Estimates, from a fitted model

Students should remember that BaZr₅S₂N₆ has an ML-estimated band gap of 2.98 eV. Students should remember that KGe₂Br₅ has an ML-estimated band gap of 3.13 eV. Students should remember that BH₇C₅O₂ has an ML-estimated band gap of 5.32 eV. Students should remember that K3Al3Si7S20 has an ML-estimated band gap of 4.00 eV.